Machine-learning estimates for materials that may not exist:

* ZrNiSn [F-43m], Cr on Sn's site: ML-r2SCAN with HSE06 band edges (remark: further charges may be stable) ε(0/1-) − Ev 0.41 eV
* cubic SiAs₄Se₈ [No. 216], Sn_{As}: ML-HSE06 (remark: further charges may be stable) ε(0/1-) − Ev 0.76 eV
* monoclinic Ba₃As₁₄ [No. 14], Ir_{As}: ML-DD-RSH-CAM (remark: further charges may be stable) ε(0/1-) − Ev 1.18 eV
* triclinic C₁₁H₂₄N₂O₄ [No. 1], V_{N}: ML-r2SCAN+rVV10 with HSE06 band edges (remark: further charges may be stable) ε(0/1-) − Ev 4.64 eV